crystal & symmetry & method & result \\
\hline
Ti$_{2}$PdBa$_{4}$O$_{10}$ & Cmce & ML-r2SCAN & electronic permittivity 4.79 \\
K3BaNa3Cd3Cu2Te8 & P-1 & ML-r2SCAN & electronic permittivity by r2SCAN 5.87 \\